| Crystal | Symmetry | Case | Functional | Remark | Result |
|---|---|---|---|---|---|
| KSc3Te5 | C2/m | - | ML-r²SCAN | - | volumetric mass density 4.57 g/cm^3 |
| BRbS3 | P2_1/c | - | ML-r²SCAN | - | largest frequency gap in the phonon band structure 122 cm⁻¹ |
| RhTe2 | P-3m1 | - | ML-r2SCAN+rVV10 | - | predicted Eg (with SOC) 0.00 eV |
| NiPtRhTeY2 | P2/m | - | ML-r²SCAN | - | stiffness matrix element C11 153 GPa |
| Ga2Ni3Sr6Te11 | Cmc2_1 | substitutional Al impurity at the Ni site | ML-HSE | further charges may be stable | donor level (+/0) below Ec 0.40 eV |
| BaCaRuO4 | P3 | - | ML-r²SCAN | - | saturation magnetic polarisation Js 0.091 T |
| As2C2Hf3Nb | P3m1 | - | ML-r²SCAN | - | mean interband ε″ (800–2500 nm) 25.0 |
| Co3SbSi5 | P-3m1 | - | ML-r²SCAN | - | minimum plasma frequency 3.31 eV |
| AlRhTa | P3m1 | - | ML-r2SCAN+rVV10 | - | volumetric mass density 11.2 g/cm^3 |
| Y2Ag3RhSi4 | P-4m2 | - | ML-r²SCAN | - | Q_LSP (−ε′/ε″) at 633 nm 0.11 |
| Ga(010) on V2C(110) (ζ-Fe2N structure) | - | - | ML-r2SCAN+rVV10 | this method failed a lab check | contact angle 0 degrees |
| ClInS | P6_3mc | - | ML-r2SCAN+rVV10 | - | predicted minimum direct energy gap 2.91 eV |
| La3O6Zn | Cmc2_1 | - | ML-r²SCAN | - | formation energy with SOC -3.05 eV/atom |
| Ca2FeAl3 | P63/mmc | - | ML-r²SCAN | - | stiffness matrix element C44 48.9 GPa |
| Ba8CoIr2Sr4Ti9 | P4/mmm | - | ML-r²SCAN | - | stiffness matrix element C11 46 GPa |
| CeTaN3 | Pnma | (001) surface | ML-r²SCAN | - | predicted electronic band gap of the surface 0.67 eV |